Estimated by a model fitted to DFT

Q: What does ML-predicted HSE06 give for diffusing Ga interstitials in charge state +1 in WSe2 (bulk 2H)?
A: The migration barrier is 1.4 eV.

Q: What does surrogate r2SCAN give for Mn migration by the interstitial mechanism in GaP in F-43m (zinc-blende, charge +2)?
A: The diffusion barrier is 0.92 eV.

Task: estimate the ML-r2SCAN result for vacancy-assisted Fe on Zn sites (with V_Zn) with charge -1 in ZnO in P63mc (wurtzite).
Answer: migration enthalpy 1.11 eV

Q: What does ML-r2SCAN give for interstitial Pt diffusion in GeO2 in P42/mnm (rutile, charge 0)?
A: The migration enthalpy is 0.89 eV.

Task: estimate the ML-estimated r2SCAN result for the Te_O–V_O complex in charge state 0 in rhombohedral LiTaO3.
Answer: kinetic barrier to long-range diffusion 3.73 eV

Task: estimate the surrogate r2SCAN result for interstitial Cu, q = +1 in HfZrO4 in Pc (ordered ferroelectric).
Answer: migration barrier 1.17 eV

Q: What does estimated HSE06 give for Ar interstitial [-2] in MgO in Fm-3m (rock-salt)?
A: The energy barrier for diffusion (excluding formation) is 1.36 eV.

Task: estimate the ML-estimated r2SCAN result for the interstitial C atom in the -2 charge state in zircon, ZrSiO4.
Answer: kinetic barrier to long-range diffusion 1.26 eV

Q: What does ML-estimated r2SCAN give for Co in interstitial configuration in the +1 charge state in SiGe, ordered as zinc blende (the real alloy is random)?
A: The diffusion barrier is 0.59 eV.

Task: estimate the ML-estimated HSE06 result for interstitial Cr atoms, q = +1 in CdTe in F-43m (zinc-blende).
Answer: activation energy for migration 0.4 eV

Task: estimate the ML-predicted r2SCAN result for F on O moving with a neighbouring V_O, q = +1 in TiO2 in I41/amd (anatase).
Answer: migration barrier 2.31 eV

Q: What does ML-HSE06 give for interstitial F [+1] in SiC (3C)?
A: The long-range migration barrier is 2.76 eV.

Task: estimate the surrogate r2SCAN result for interstitial Pt atoms in the +2 charge state in YOF (rhombohedral).
Answer: migration barrier 1.91 eV

Task: estimate the surrogate r2SCAN result for interstitial Ti atoms with charge +2 in ZnSe in F-43m (zinc-blende).
Answer: migration barrier 1.21 eV

Task: estimate the ML-estimated HSE06 result for vacancy-assisted Ta on Sc sites (with V_Sc), q = -1 in Sc2O3 (bixbyite).
Answer: migration barrier 3.43 eV

Q: What does ML-predicted r2SCAN give for Sr_Ga + V_Ga complex in the -4 charge state in GaAs (zinc-blende)?
A: The hopping barrier for long-range diffusion is 2.37 eV.

Task: estimate the estimated r2SCAN result for interstitially diffusing N with charge +1 in bixbyite In2O3.
Answer: migration enthalpy 1.65 eV

Task: estimate the surrogate r2SCAN result for C on N moving with a neighbouring V_N, q = 0 in orthorhombic Si2N2O.
Answer: migration barrier 4.58 eV

Q: What does ML-r2SCAN give for the +1 state of the Sb_Zn–V_Zn complex in ZnS in F-43m (zinc-blende)?
A: The energy barrier for diffusion (excluding formation) is 1.83 eV.